| Crystal | Space group | Case | Theory | Remark | Result |
|---|---|---|---|---|---|
| Rb3AlO3 | P21/c | (101) surface | ML-r2SCAN | - | E_surf 0.38 J m⁻² |
| Rh (110)/1L-SnO contact | - | - | ML-r²SCAN+rVV10 | - | work of adhesion W_adh for rigid separation 2.83 J m⁻² |
| Pm-3m NiAl (111)/Fd-3m MgAl2O4 (111) contact | - | - | ML-r²SCAN+rVV10 with HSE06 band edges | this method failed a lab check | φBn 2.50 eV |
| amorphous Ge35Si10S36Se19 | - | - | ML-r²SCAN+D3 | a learned potential made the glass | formation energy per atom -0.28 eV atom⁻¹ |